Properties predicted by machine learning.

When Ni₂RhS₆ (No. 12) is calculated with ML-r²SCAN+rVV10, the cohesive energy E_c including the spin-orbit interaction is 4.09 eV atom⁻¹.
When Fm3̄m Yb(100) on a P6₃/mmc WSe₂(0001) substrate is calculated with ML-r²SCAN+rVV10, the interface dipole barrier is -1.43 eV.
When Ag₄ZnSi₂S₇ (No. 2) is calculated with ML-r²SCAN, the intensity of the strongest infrared line is 929 km/mol.
We ran ML-r²SCAN on La2Ni4ZnBi (P-3m1) and found that its imaginary part of the dielectric constant due to interband transitions at 3 eV is 10.9.
When CaBiMnO5 (P21/c) is calculated with ML-r²SCAN+U, the effective hole mass for density of states calculations is 4.7 m_e.
When Sc₂GaGe (No. 11) is calculated with ML-r²SCAN, the ratio of bulk modulus to shear modulus is 1.46.
We ran ML-r²SCAN on Y2Sn (C2/m) and found that its ratio of bulk modulus to shear modulus is 1.64.
We ran ML-r²SCAN+rVV10 on F4̄3m ZnSe(100) on a Fd3̄m ZnAl₂O₄(100) substrate, coincidence cell 2 and found that its interface dipole barrier is -0.38 eV.
We ran ML-r²SCAN on Ca₂Pt₄Ga₃ (No. 64) and found that its reflectivity for light of wavelength 550 nm is 56.1 %.
We ran ML-r²SCAN on Zn₄SiS₆ (No. 9) and found that its Young's modulus is 80 GPa.
We ran ML-r²SCAN on Ti₇V₁₄Fe₂₁Cu (No. 10) and found that its relative change in magnetic moment per unit volumetric strain, (dM/M)/(dV/V) is 2.77.
When Mg₂₄Ga₂SiGe₆ (No. 10) is calculated with ML-r²SCAN, the ρλ along the most favorable axis is 24.0 ×10⁻¹⁶ Ω m².